Estimates from a network trained on simulations for materials that may not exist.

When a largely disordered PtY/ZrO<sub>2</sub> gate stack is calculated with ML-DFT-r2SCAN (remark: a learned potential made the glass), the work of adhesion W<sub>ad</sub> for rigid separation is 4.1 J/m².

We ran ML-HSE06 with spin–orbit coupling on the junction between Ga<sub>0.75</sub>In<sub>0.25</sub>As and InP, pseudomorphic on InAs(001) (remark: this method failed a lab check) and found that its valence-band offset (In<sub>0.25</sub>Ga<sub>0.75</sub>As minus InP) is 0.5 eV.

When Ti/C site exchange in Ti<sub>3</sub>Mo<sub>5</sub>C<sub>3</sub> (space group P4/mmm) (charge: 0) is calculated with ML-DFT-r2SCAN, the formation energy of a close antisite pair is 5.1 eV.

When WMoO (space group P63/m) is calculated with ML-DFT-r2SCAN, the resistivity ρ at 300 K is 49 μΩ·cm.

When amorphous SiO2/HfO2 with an oxide layer of 50% Ag and 50% Zr is calculated with ML-DFT-r2SCAN (remark: a learned potential made the glass; this method failed a lab check; the HfO2 is largely crystalline), the V<sub>t</sub> shift is -0.68 V.

We ran ML-DFT-r2SCAN on LuRh<sub>2</sub>Ge (space group R-3m) and found that its plasma energy is 4.2 eV.

We ran ML-DFT-r2SCAN on a crystalline ZrTa/ZrO<sub>2</sub> gate stack (remark: a learned potential made the glass; this method failed a lab check) and found that its effective work function (EWF) is 3.7 eV.

When non-crystalline SnO<sub>2</sub>–WO<sub>3</sub>–Ga<sub>2</sub>O<sub>3</sub> (56.8 mol% SnO<sub>2</sub>, 33.9 mol% WO<sub>3</sub>, 9.3 mol% Ga<sub>2</sub>O<sub>3</sub>) is calculated with ML-r2SCAN+rVV10 (remark: a learned potential made the glass), the density (d) is 6.2 g/cc.